ML-r2SCAN gives CsK3Li12Ge4O16 in I4/m an electronic contribution to the dielectric constant of 2.82.
ML-r2SCAN predicts that AuPt3BiHg5 in I4mm has an ωp of 4.76 eV.